Machine-learning estimates, not calculations

[ML-predicted r²SCAN+rVV10] SrRuO₃(010) deposited on ZrW₂(110): work per unit area to separate the interface into two free surfaces = 4.82 J m⁻²
[ML-predicted r²SCAN+rVV10] Nb₃B₂(100) deposited on AlSb(110) (remark: this method failed a lab check: work of separation): work per unit area to separate the interface into two free surfaces = 2.88 J m⁻²
[ML-predicted r²SCAN+rVV10] Cmcm Y3Ge4(001) on I41/a CaZnF4(101) (remark: this method failed a lab check: work of separation): work per unit area to separate the interface into two free surfaces = 1.79 J m⁻²
[ML-predicted r²SCAN+rVV10] I41/amd Sn(100) on Im-3m Mo(100): work per unit area to separate the interface into two free surfaces = 3.8 J m⁻²
[ML-predicted r²SCAN+rVV10] P63/mmc CuS(0001) on P-6m2 GaSe(0001) (remark: this method failed a lab check: work of separation): work per unit area to separate the interface into two free surfaces = 0.68 J m⁻²
[ML-predicted r²SCAN+rVV10] I4/mcm Zr2Si(001) on P6222 NbSi2(10-10): work per unit area to separate the interface into two free surfaces = 3.91 J m⁻²
[ML-predicted r²SCAN+rVV10] KI(100) deposited on BiGaO₃(100): work per unit area to separate the interface into two free surfaces = 0.57 J m⁻²
[ML-predicted r²SCAN+rVV10] Pmn21 WTe2(001) on P4/mbm Mo3B2(110): work per unit area to separate the interface into two free surfaces = 1.59 J m⁻²
[ML-predicted r²SCAN+rVV10] ZrMo₂(100) deposited on Rh₂O₃(100) (remark: this method failed a lab check: work of separation): work per unit area to separate the interface into two free surfaces = 4.99 J m⁻²
[ML-predicted r²SCAN+rVV10] Pbcm CaNb2O4(010) on Fm-3m CaO(100): work per unit area to separate the interface into two free surfaces = 0.67 J m⁻²
[ML-predicted r²SCAN+rVV10] YSi(010) deposited on Ti₆Ge₅(011): work per unit area to separate the interface into two free surfaces = 2.18 J m⁻²
[ML-predicted r²SCAN+rVV10] WN(10-10) deposited on Gd₃GaO₆(110) (remark: this method failed a lab check: work of separation): work per unit area to separate the interface into two free surfaces = 0.87 J m⁻²